Machine-learning estimates, not calculations

CaF2 (Fm-3m), Hf migration by the interstitial mechanism, fluorite-type, charge +1 by ML-estimated r²SCAN -> migration barrier 1.98 eV
bixbyite indium oxide, complex formed by vanadium in an interstitial position and germanium replacing indium by estimated HSE06 -> binding energy (positive if they attract) (between neutral defects) 0.1 eV
InGaZnO4 (P2/m), Mg on Ga's site next to interstitial F, an ordered alloy by estimated HSE06 -> binding energy (positive if they attract) (between neutral defects) 0.98 eV
wurtzite GaN (P63mc), Zr on Ga's site next to interstitial F by ML-estimated HSE06 (remark: shallow levels aren't counted) -> transition level above valence band (+1/0) 0.24 eV
zinc-blende InP (F-43m), Fe on In's site next to a vacancy of P by ML-HSE06 -> binding energy (positive if they attract) (Fermi level at the conduction band's bottom) 0.36 eV
rutile titanium dioxide, bromine interstitial migration, +3 charge state by estimated r²SCAN -> migration barrier 1.18 eV
3C-silicon carbide, phosphorus interstitial migration, -1 charge state by ML-estimated r²SCAN -> migration barrier 1.55 eV
ZnO (zinc oxide), sulfur–calcium complex (S_{O}–Ca_{Zn}) by ML-HSE06 -> binding energy (positive if they attract) (Ca_Zn(0) + S_O(0) → Ca_Zn–S_O(0)) -0.3 eV
corundum (alumina), nitrogen–iron complex (N_{O}–Fe_{Al}) by ML-HSE06 -> binding energy (positive if they attract) (Fe_Al(-2) + N_O(-1) → Fe_Al–N_O(-3)) -1.04 eV
Si (silicon), indium–silver complex (In_{Si}–Ag_{Si}) by ML-predicted HSE06 -> binding energy (positive if they attract) (Ag_Si(+1) + In_Si(0) → Ag_Si–In_Si(+1)) 1.41 eV
ordered Hf₀.₅Zr₀.₅O₂ (Pc), potassium–tungsten complex (Kᵢ–W_{Hf}), ordered alloy structure by ML-predicted HSE06 (remark: shallow levels aren't counted) -> transition level above valence band (-3/-5) 5.39 eV
BeO (P63mc), Sc migration by the vacancy mechanism, wurtzite, on Be's site, paired with a vacancy of Be, charge -1 by ML-estimated r²SCAN -> migration barrier 2.33 eV